Estimates only: a machine-learned model predicted what each named method would give, and no value below is a calculation or measurement. Some random noise has been added.

The surrogate hybrid DFT (HSE06) functional places the binding energy (positive if they attract) (between neutral defects) for As_Si–Cu_i in zinc-blende SiGe (alloy with ordered site occupancy) at 0.43 eV.
Entry for titanium aluminide (101) on lithium chloride (110) with 12.8 carbon atoms per square nanometre between them (remark: not checked against measurements): surrogate DFT (r2SCAN) film-substrate work of separation (including relaxation, with the impurity remaining on the surface where it is more stable) = 0.5 J/m².
Applied to the Mn–Sc complex (Mn_Sn–Sc_i) in tetragonal SnO, surrogate hybrid DFT (HSE06) gives the complex binding energy (positive = bound) for neutral pair from neutral constituents as 1.27 eV.
The table lists the surrogate hybrid DFT (HSE06) Eb (energy released on pairing) for neutral pair from neutral constituents for the B_i–Sb_Ga pair in monoclinic gallium sesquioxide as -0.61 eV.
For tin(100) on B-terminated scandium diboride (11-21) with 3.8 oxygen atoms per square nanometre trapped beneath the film (remark: not checked against measurements), the relaxed interfacial work of separation expected from surrogate DFT (r2SCAN) is 1.1 J/m².
[surrogate DFT (r2SCAN)] The solute segregation energy (energy with the dopant at its preferred interface site less that with it in the semiconductor) for bismuth on a host lattice site in the interfacial region of nickel disilicide (fluorite type)/silicon(110) (remark: an idealized interface) is -0.81 eV.
